Neural-network predictions

Th$_{2}$Y$_{2}$PtSiC [#11] | ML-r2SCAN | bulk modulus: 88 GPa
In3Se4 [P-43m] | ML-r2SCAN+rVV10 | ω$_{p}$: 3.21 eV
P4/mmm FePt(001)/P6$_{3}$mc BeO(10-10) contact | ML-r2SCAN+rVV10 with HSE06 band edges (remark: this method failed a lab check) | electron injection barrier: 4.94 eV
Ho$_{3}$BiS$_{6}$ [#206], (111) facet | ML-r2SCAN+D4 (remark: 4f levels left out) | ionization potential: 5.82 eV
β-AlGa$_{0.5}$In$_{0.5}$O$_{3}$/β-In$_{0.5}$Al$_{0.5}$GaO$_{3}$, strained to β-Ga$_{2}$O$_{3}$ (010) | an ML model of a dielectric-dependent hybrid + SOC (remark: this method failed a lab check) | CBO (β-Al$_{0.5}$In$_{0.5}$GaO$_{3}$ relative to β-AlIn$_{0.5}$Ga$_{0.5}$O$_{3}$): -0.15 eV
amorphous Be0.8Zr0.2O1.2 on GaN | ML-r2SCAN with hybrid band edges (remark: a learned potential made the glass; this method failed a lab check) | conduction-band offset ΔE$_{c}$ (Be$_{0.8}$Zr$_{0.2}$O$_{1.2}$ relative to GaN): 2.33 eV
Mg$_{3}$ZnTe$_{4}$ [#215], $\mathrm{Li_{Zn}}$ center | ML-r2SCAN+rVV10 with HSE06 band edges (remark: further charges may be stable) | trap level E$_{t}$ − E$_{v}$ (0/-1): 0.47 eV
Fm-3m PbSe(100) deposited on Fm-3m Li$_{2}$S(111) | ML-r2SCAN+rVV10 with HSE06 band edges | VBO (PbSe relative to Li$_{2}$S): 1.40 eV
Hf$_{2}$PdSb$_{3}$ [#115], (001) facet | ML-LDA | workfunction: 4.94 eV
Cu$_{6}$Au$_{3}$In [#166] | ML-r2SCAN | shear modulus: 30.2 GPa
SrMg$_{3}$Zn$_{12}$S$_{16}$ [#217] | ML-r2SCAN | estimated bandgap: 2.80 eV
GaN with a Mg$_{0.6}$Hf$_{0.4}$O$_{1.4}$ overlayer | ML-r2SCAN with hybrid band edges (remark: a learned potential made the glass; this method failed a lab check) | conduction-band offset ΔE$_{c}$ (Mg$_{0.6}$Hf$_{0.4}$O$_{1.4}$ relative to GaN): 1.58 eV